Machine-learning estimates, not calculations

We ran surrogate HSE06 on a defect pair of a hafnium vacancy and copper at an interstitial site in monoclinic HfO2 and found that its binding energy (neutral pair from neutral constituents, energy released on pairing) is 6.87 eV.